These calculated values have been blurred a little, so none is exact.

Approximate r²SCAN+rVV10 with HSE06 band edges predicts the valence offset (film less substrate) for a film of CsAu(110) (Pm-3m) on MnO(100) (Fm-3m) to be 0.5 eV.
With the approximate r²SCAN+rVV10 with HSE06 band edges functional, the conduction offset (film less substrate) for a film of RbTbSe2(10-14) (R-3m) on TiPtSn(110) (F-43m) (remark: 4f levels left out) works out to about 0.7 eV.
In this work, the metastable transition level below conduction band (+3/+2) for a vacancy–In defect pair (V(Se)–In(Zn)) in zinc-blende ZnSe (F-43m, No. 216) at the approximate hybrid DFT (HSE06) level is about 2.11 eV.
Evaluating the binding energy (positive if they attract) (between neutral defects) for F on O's site next to interstitial F in bixbyite In2O3 (Ia-3) (remark: F_i can rearrange into a lower defect) with approximate hybrid DFT (HSE06) gives about 2.28 eV.
Based on approximate DFT (r2SCAN), the shift of the band offsets (Si0.5Ge0.5 less Si) for an interfacial C_Ge or C_Si defect in the Si0.5Ge0.5/Si(111) heterostructure (1.95×10¹⁴ per cm²) (remark: the alloy is an ordered stand-in) is estimated at -0.09 eV.
For a system consisting of an interfacial Tl_Ge or Tl_Si defect in the Si0.75Ge0.25/Si(110) heterostructure (1.19×10¹⁴ per cm²) (remark: the alloy is an ordered stand-in), the approximate DFT (r2SCAN) segregation energy (from the interior of Si) is -0.08 eV.
Based on approximate hybrid DFT (HSE06), the transition level above valence band (0/-1) for B on Si's site next to Hf on Si's site in α-quartz SiO2 (P3221) is estimated at about 2.10 eV.
In the case of V(Al)-mediated Mn(Al) diffusion in fcc aluminum, the vacancy formation energy from approximate DFT (r2SCAN) is about 0.58 eV.
Modelling an Y–Sc defect pair (Y(Zr)–Sc(Hf)) in monoclinic HZO (Pc, No. 7, an ordered alloy) with approximate hybrid DFT (HSE06), one finds that the binding energy (positive if they attract) (between neutral defects) is about 0.75 eV.
Checked the approximate HSE06 with spin–orbit coupling hole barrier from the first layer into the second for the InAs/Al0.375Ga0.625Sb heterojunction on GaSb(001) and got -0.55 eV.
